# Values estimated by a neural network for real and hypothetical materials

compound & theory & φBn [eV] \\
\hline
Cu (001)/fluorite-structured ThO2 (110) interface & ML-r²SCAN+rVV10 with HSE06 band edges & 3.01 \\